Surrogate-model predictions

## ZrB2(10-11) on top of YNiBi(110)
ML-predicted r2SCAN+rVV10 results
remark: this method failed a lab check: work of separation
work of separation: 2.32 J/m²

## P63/mmc Co(0001) on P-3m1 La2O2S(0001)
ML-predicted r2SCAN+rVV10 results
remark: this method failed a lab check: work of separation
work of separation: 1.06 J/m²